compound & space group & case & theory & isotopically pure lattice thermal conductivity [W/(m K)] \\
\hline
Li3MnO4 & P-43m, #215 & at T = 300 K & ML-r²SCAN+U & 12.1 \\
SrMg14CoO16 & P4/mmm, #123 & at T = 300 K & ML-r²SCAN+U & 10.2 \\
CsV(PO4)2 & P-3 & at 300 K & ML-r²SCAN+U & 2.50 \\
ordered Hg0.5Cd0.5I & R3m, #160 & at T = 300 K & ML-r²SCAN+rVV10 & 0.42 \\